Surrogate-model predictions

R-3m LaCuO2 (11-20)/P4/nmm BaHCl (001) by ML-r2SCAN+rVV10 -> work of separation 0.35 J/m²
Pm-3m ScAl3 (100)/I-42m Cu2CdSnS4 (001) by ML-r2SCAN+rVV10 (remark: this method failed a lab check: work of separation) -> work of separation 1.59 J/m²
Pm-3m KMgF3(100) on P4/nmm LaCuOSe(101) by ML-r2SCAN+rVV10 -> work of separation 0.86 J/m²
P63/mmc Ti2AlC(0001) on Ibam Ti6Ge5(010) by ML-r2SCAN+rVV10 -> work of separation 4.04 J/m²